Properties predicted by machine learning (not first-principles results)

[ML-DFT (r2SCAN)] Bi3SCl7 (space group P-1): effective mass (holes) = 3.9 m_e
[ML-r²SCAN+rVV10 with HSE06 band edges] YP(100)/ZrOS(100) Schottky contact (remark: this method failed a lab check): φBn = 1.41 eV
[ML-r²SCAN+rVV10] amorphous Zr43Al34Ti23 oxide (remark: a learned potential made the glass): ρ = 4.46 g/cm3
[ML-DFT (r2SCAN)] PuTcB4 (space group Pbam), (211) surface: electron work function = 3.77 eV
[ML-r²SCAN+rVV10] P63/mmc WB2(0001) on P21/c LaVO4(010) (remark: this method failed a lab check): interfacial work of separation = 1.84 J/m2
[ML-hybrid DFT (HSE06)] GdIn13Se21 (space group P1): predicted electronic band gap = 1.52 eV
[ML-r²SCAN with HSE06 band edges] Ca6HfO8 (space group #225), Na_i, growth conditions most conducive to defect formation (remark: further charges may be stable): formation energy ΔEf with the Fermi level at the center of the bandgap = -1.03 eV
[ML-r²SCAN+rVV10 with HSE06 band edges] R-3m RbPrSe2(10-14) on Fm-3m MgS(100) (remark: 4f levels left out): valence band offset of RbPrSe2 with respect to MgS = 0.65 eV
[ML-DFT (r2SCAN)] RhW/amorphous HfO2 (remark: a learned potential made the glass): W_sep (unrelaxed) = 2.35 J/m2
[an ML model of the study of a defect (r²SCAN, against HSE06's band edges, with one trapped carrier's self-interaction removed)] ordered In0.25Ga0.75N (space group #8), Mg_Ga (remark: further charges may be stable): energy of formation of the defect with the Fermi energy at the gap centre, in the growth limit that favours it = 0.74 eV
[ML-DFT (r2SCAN)] NaMgH3 (space group Pnma), (120) surface: γ_surf = 0.54 J/m2
[ML-DD-RSH-CAM] ordered BaAgSb0.5P0.5 (space group #187), P_Sb (remark: further charges may be stable): charge-state transition level (0/-1) referenced to the VBM = 0.61 eV
[ML-DD-r²SCANH] Ba6Si8B3P13 (space group Pbcn): predicted electronic band gap = 1.76 eV
[ML-r²SCAN with HSE06's shift] (Ta2O5)0.6(Al2O3)0.4 glass (remark: a learned potential made the glass; this method failed a lab check): predicted Eg (Tauc) = 4.85 eV
[ML-r²SCAN+rVV10] PtRh2O4 (space group #12), (100) surface plane: γ_surf = 1.14 J/m2
[ML-DFT (r2SCAN)] CuZnAuSiSe2S2 (space group #4): bulk modulus B = 56 GPa
[ML-HSEsol] PdAuICl (space group #9): high-frequency dielectric constant = 7.67
[ML-DFT (r2SCAN)] Hf3AlN (space group #63): room-temperature resistivity = 28.7 μΩ·cm
[ML-DFT (r2SCAN)] ZrPd2B2N (space group #139): plasma frequency ωp = 5.03 eV
[ML-DFT (r2SCAN)] Nb15Cu4Ag3Rh3 (space group #176), (0001) surface plane: electron work function = 4.00 eV
[ML-r²SCAN+rVV10] Sb2As (space group P-3m1), (01-11) surface: γ_surf = 0.42 J/m2
[ML-DFT (r2SCAN)] amorphous Hf67Ti19Si14 oxynitride with 64% N (remark: a learned potential made the glass): DC dielectric constant = 24.5
[ML-r²SCAN+rVV10] BaY4Si5O17 (space group #11), temperature: 300: isotopically pure average lattice thermal conductivity at 300 K (r2SCAN, BTE) = 2.21 W/mK
[ML-DFT (r2SCAN)] GdAl8GaN10 (space group #11), (001) surface plane: γ_surf = 1.52 J/m2
[ML-r²SCAN+rVV10 with HSE06 band edges] Pm-3m NiAl(110) on P63/mmc YSF(0001) (remark: this method failed a lab check): φBn = 0.88 eV
[an ML model of a dielectric-dependent hybrid with spin–orbit coupling] KTaO3/PbSnO3 heterojunction grown on KNb0.75Sb0.25O3(001) (remark: this method failed a lab check): valence band offset of KTaO3 with respect to PbSnO3 = -0.59 eV
[ML-hybrid DFT (HSE06)] CaAs2O6 (space group #162), (10-11) surface plane, from the bulk band edges: ionization energy = 9.13 eV
[ML-r²SCAN+rVV10] Au2SiSe3 (space group #14), (100) surface plane: γ_surf = 0.20 J/m2
[ML-r²SCAN+rVV10 with HSE06 band edges] Bi2Al4O9(100) on top of GaAs(100), lattice match 2: valence band offset of Bi2Al4O9 with respect to GaAs = -2.60 eV
[ML-hybrid DFT (HSE06)] Cs2Li2TcH5 (space group P-1), H vacancy (remark: further charges may be stable): charge-state transition level (0/-1) referenced to the VBM = 2.07 eV
[ML-DFT (r2SCAN)] Zr6PdIn5 (space group #65), (132) surface plane: electron work function = 4.11 eV
[an ML model of the study of adsorption in HSE06 (starting from r²SCAN's structures)] CaCuIn (space group #198), (210) surface plane: hybrid-DFT (HSE06) adsorption energy for *H = -0.51 eV